Formula & Symmetry & Theory & Predicted E$_{gap}$ [eV] \\
\hline
LiSrCuF$_{6}$ & P312, no. 149 & ML-DFT-HSE06 & 4.26 \\
Y$_{2}$Mg$_{5}$Se$_{3}$O$_{18}$ & I4/mmm, no. 139 & ML-DFT-HSE06 & 4.29 \\
ordered Mg$_{0.4}$Zn$_{0.6}$O & Immm, no. 71 & ML-HSEsol & 3.68 \\
La4SiSb3Se4 & R3 & ML-DFT-HSE06 & 0.00 \\
Sr26Zn12SiO40 & Cm & ML-DFT-HSE06 & 3.49 \\
FrLiMgSe2 & I-4m2 & ML-DFT-HSE06 & 3.47 \\
Rb2PuBr4H2 & C2/m & ML-DFT-HSE06 & 2.82 \\
C$_{6}$H$_{12}$N$_{10}$O$_{3}$ & P3m1, no. 156 & ML-DFT-HSE06 & 5.10 \\
Ac$_{3}$TaNb$_{3}$Cu$_{2}$BiO$_{18}$ & P3, no. 143 & ML-DFT-HSE06 & 3.28 \\
C9H18CoN3OS2 & P-1 & ML-DFT-HSE06 & 3.62 \\
MnSiN2 & Pc & an ML model of an optimally tuned hybrid & 3.56 \\
TlNiP$_{3}$O$_{9}$ & R3, no. 146 & ML-DFT-HSE06 & 5.71 \\
Mg$_{2}$Sc$_{3}$VS$_{8}$ & R$\bar{3}$m, no. 166 & ML-DD-r2SCANH with spin-orbit coupling & 2.16 \\
Cu$_{6}$TaVSe$_{8}$ & P1, no. 1 & ML-DFT-HSE06 & 1.79 \\
MnTiF$_{8}$ & C2/m, no. 12 & ML-DFT-HSE06 & 3.94 \\
UMn2Ag3S6 & P1 & ML-DFT-HSE06 & 1.26 \\
Sr$_{2}$InH$_{5}$ & Fm$\bar{3}$m, no. 225 & ML-DFT-HSE06 & 0.76 \\
LiCoPtS$_{4}$ & Imma, no. 74 & ML-DFT-HSE06 & 1.93 \\
Y$_{12}$Rh$_{2}$Se$_{13}$ & I$\bar{4}$3m, no. 217 & ML-DFT-HSE06 & 0.28 \\
TaZrInN4 & Pnma & ML-DD-RSH-CAM & 2.17 \\
Ag2Au6Zn3 & C2/m & ML-DFT-HSE06 & 0.00 \\
Rb$_{3}$MnGa$_{3}$S$_{8}$ & R$\bar{3}$m, no. 166 & ML-DFT-HSE06 & 1.42 \\
Ga$_{2}$SiTe & R32, no. 155 & ML-DFT-HSE06 & 1.00 \\
C$_{22}$H$_{8}$F$_{14}$N$_{2}$O$_{4}$ & P$\bar{1}$, no. 2 & ML-DFT-HSE06 & 3.47 \\